Task: estimate the ML-r²SCAN+rVV10 result for Sr<sub>2</sub>La<sub>4</sub>Bi<sub>3</sub>N<sub>2</sub> (I4/mmm).
Answer: colour CIELAB (L*) 66.1

Task: estimate the ML-r2SCAN result for AuBiSb (C2).
Answer: colour CIELAB (L*) 84.2

Q: What does ML-r2SCAN give for Mg<sub>2</sub>Ti<sub>12</sub>VCo<sub>3</sub> (P6mm)?
A: The colour CIELAB (L*) is 79.9.

Task: estimate the ML-r2SCAN result for Ti4PdCu (Cmmm).
Answer: colour CIELAB (L*) 83.2

Task: estimate the ML-r2SCAN result for Mn<sub>2</sub>Ni<sub>5</sub>Al (P4<sub>2</sub>/mmc).
Answer: colour CIELAB (L*) 81.5

Q: What does ML-r2SCAN give for Ti3Au4Rh2 (P63/m)?
A: The colour CIELAB (L*) is 79.2.

Q: What does ML-r2SCAN give for LaMg2Au4In (R-3m)?
A: The colour CIELAB (L*) is 84.0.

Q: What does ML-r2SCAN give for LaZr7 (Fm-3m)?
A: The colour CIELAB (L*) is 81.1.